Approximate values: calculated results with some random noise added.

The table lists the approximate r2SCAN+rVV10 unrelaxed work of separation for monolayer GaS on Pd(111) as about 1.50 J/m².
This section concerns Sn for Si in plane 3 (site 3, with 4 Si as neighbours) at a contact of amorphous Co0.50Si0.50 on Si, sample 2, whose shift of the electron barrier in approximate r2SCAN (VASP, relaxed, force limit: 0.01) is about 0.0 eV.
What does approximate DFT-r2SCAN give for the migration barrier (within the (0 0 1) plane) of Br diffusing interstitially in AlN (-1 charge state) (remark: r2SCAN's barrier changed by +0.30 eV from the smaller supercell to the larger, so it may not be converged in the cell's size)? 1.21 eV.
With exchange and correlation described by approximate r2SCAN (VASP, relaxed, cells: 2), the segregation energy from the bulk for Ga substituting for Ge in plane 3 (site 5, 2 Ge and 2 Si neighbors) at the a-Ti0.50(Si,Ge)0.50/Si0.5Ge0.5 interface, wide sample 7 is -0.42 eV.
Note on C on O's site next to Y on Hf's site in monoclinic HfO2 (P21/c) (remark: C_O–Y_Hf(+5) has rearranged away from the named sites; C_O–Y_Hf(+5) may not be converged): metastable transition level above valence band (+5/+4) with approximate DFT-r2SCAN is 2.6 eV.
Our approximate r2SCAN (VASP, relaxed, spin orbit: False) estimate of the segregation energy from the bulk for substitutional Sb at Ge site 9, coordinated by 4 Ti, 1 Ge and 1 Si, on the film side of the a-Ti0.50(Si,Ge)0.50/Si0.5Ge0.5 interface (wide sample 6) is -1.4 eV.
Turning to Pm-3m KMgF3(100) on P4mm BaTiO3(100), the approximate r2SCAN+rVV10 with HSE06 band edges conduction offset (film less substrate) amounts to 2.8 eV.
Evaluating the migration barrier (within the (0 0 1) plane) for P diffusing interstitially in bulk 2H-WSe2 (+1 charge state) (remark: r2SCAN's barrier changed by +0.12 eV from the smaller supercell to the larger, so it may not be converged in the cell's size; At the lowest form or the saddle a carrier is only weakly bound, and spreads over much of the supercell) with approximate DFT-r2SCAN gives about 1.43 eV.
The work of separation obtained with approximate r2SCAN+rVV10 for the I-42m Cu2CdGeSe4 (001)/P6_3/mmc WSe2 (0001) interface is 0.76 J/m².
The approximate r2SCAN+rVV10 with HSE06 band edges prediction for the conduction offset (film less substrate) of F-43m GaN (100) on top of Pmc2_1 ScAlN2 (010) [wurtzite (10-10)] is -0.57 eV.
Approximate r2SCAN (VASP, on a learned potential's structure, coarse mesh) segregation energy per defect for W Σ3(111) with H_i at GB site 1: about -1.31 eV.
The approximate DFT-HSE06 result for the binding energy (positive if they attract) (between neutral defects) of Hf on Y's site next to interstitial O in cubic Y2O3 (Ia-3) is 3.14 eV.
The electron barrier from the first layer into the second for the InGaAs (81.25% In)/GaAsSb (68.75% Sb) heterojunction, coherently strained to (001)-oriented InP0.9375Sb0.0625, according to approximate HSE06 + spin-orbit coupling, is about 0.65 eV.
The table lists the approximate DFT-HSE06 binding energy (positive if they attract) (between neutral defects) for a defect pair of Cu at the Ga position and an As-site vacancy in GaAs (remark: v_As can rearrange into a lower defect) as 1.7 eV.
For a defect pair of F at the N position and interstitial H in GaN, the binding energy (positive if they attract) (between neutral defects) expected from approximate DFT-HSE06 is about 2.6 eV.
For Ga for Si in plane 2 (site 3, with 2 Ge and 2 Si as neighbours) at a contact of amorphous Ti0.50(Si,Ge)0.50 on Si0.5Ge0.5, wide sample 6, the segregation energy from the bulk expected from approximate HSE06 + spin-orbit coupling is -0.42 eV.
Result for a PdSi contact to AlSb (001) (remark: this method failed a lab check: a barrier's change between two contacts on one III–V crystal; this method failed a lab check: a barrier's change between two nitrides or other such compounds on Si or Ge), approximate r2SCAN with HSE06 band edges level, electron barrier: about 0.93 eV.
